compound & symmetry & case & functional & remark & transition level above valence band (+1/0) [eV] \\
\hline
monoclinic ZrS$_{3}$ & P2$_{1}$/m & substitutional bromine on the sulfur site (BrS) & ML-DFT-HSE06 & further charges may be stable & 1.92 \\
orthorhombic CdAl$_{4}$S$_{7}$ & Pmn2$_{1}$ & interstitial cadmium (Cd$_{\mathrm{i}}$) & ML-r²SCAN with HSE06 band edges & further charges may be stable & 2.63 \\
monoclinic Ag$_{2}$CdSiTeSe$_{3}$ & Cm & substitutional lanthanum on the cadmium site (LaCd) & ML-r²SCAN+rVV10 with HSE06 band edges & further charges may be stable & 1.17 \\
monoclinic TiSnO$_{3}$ & P2$_{1}$/m & substitutional iron on the tin site (FeSn) & ML-r²SCAN+rVV10 with HSE06 band edges & further charges may be stable & 0.96 \\
Cu3NbS4 & P-43m & interstitial H & ML-r²SCAN with HSE06 band edges & further charges may be stable & 1.43 \\
AlAs & F-43m & V on Al's site & ML-r²SCAN+rVV10 with HSE06 band edges & further charges may be stable & 0.17 \\
monoclinic Sr$_{2}$Be$_{2}$ZnCdO$_{6}$ & C2/c & substitutional chlorine on the oxygen site (ClO) & ML-DFT-HSE06 & further charges may be stable & 3.93 \\
monoclinic BaBi$_{2}$O$_{4}$ & C2/m & substitutional mercury on the bismuth site (HgBi) & ML-r²SCAN+rVV10 with HSE06 band edges & further charges may be stable & 0.99 \\
monoclinic MgCa$_{3}$O$_{4}$ & Cm & interstitial magnesium (Mg$_{\mathrm{i}}$) & ML-r²SCAN with HSE06 band edges & further charges may be stable & 4.77 \\
SrWO4 & I41/a & F on O's site & ML-DFT-HSE06 & further charges may be stable & 4.24 \\
SbOF & P4/nmm & F vacancy & ML-r²SCAN with HSE06 band edges & further charges may be stable & 2.61 \\
tetragonal LaVO$_{4}$ & I4$_{1}$/amd & substitutional nitrogen on the oxygen site (N$_{\mathrm{O}}$) & ML-DFT-HSE06 & further charges may be stable & 1.39 \\
HfS3 & Cmcm & Bi on S's site & ML-r²SCAN+rVV10 with HSE06 band edges & further charges may be stable & 1.00 \\
wurtz-stannite Cu$_{2}$ZnSiS$_{4}$ & - & substitutional chromium on the copper site (CrCu) & ML-r²SCAN with HSE06 band edges & further charges may be stable & 0.94 \\
trigonal SrPtTeO$_{6}$ & P312 & substitutional sulfur on the oxygen site (SO) & ML-DFT-HSE06 & further charges may be stable & 0.68 \\
tetragonal ZnBeSi$_{2}$N$_{4}$ & I-4 & substitutional aluminum on the beryllium site (AlBe) & ML-DFT-HSE06 & further charges may be stable & 4.76 \\
trigonal MgZn$_{2}$Te$_{2}$Se & P3m1 & substitutional strontium on the zinc site (SrZn) & ML-DD-RSH-CAM & further charges may be stable & 0.03 \\
orthorhombic MgF$_{2}$ & Pbcn & interstitial hydrogen atom (H$_{\mathrm{i}}$) & ML-r²SCAN with HSE06 band edges & further charges may be stable & 6.81 \\
triclinic Ge$_{4}$SeS$_{3}$ & P-1 & substitutional gallium on the germanium site (GaGe) & ML-r²SCAN+rVV10 with HSE06 band edges & further charges may be stable & 0.39 \\
hexagonal MgCN$_{2}$ & P6$_{3}$/mmc & substitutional iridium on the nitrogen site (IrN) & ML-DFT-HSE06 & further charges may be stable & 1.69 \\
Co3InSnS2 & R-3m & interstitial H & ML-r²SCAN with HSE06 band edges & further charges may be stable & 0.60 \\
double perovskite La$_{2}$ZnPtO$_{6}$ & - & substitutional nitrogen on the oxygen site (NO) & ML-r²SCAN with HSE06 band edges & further charges may be stable & 0.97 \\
rock-salt MgO & - & interstitial lithium atom (Li$_{\mathrm{i}}$) & ML-DFT-HSE06 & further charges may be stable & 6.60 \\
cubic Be$_{7}$ZnTe$_{8}$ & F-43m & antisite tellurium on the zinc sublattice (TeZn) & ML-DD-RSH-CAM & further charges may be stable & 0.75 \\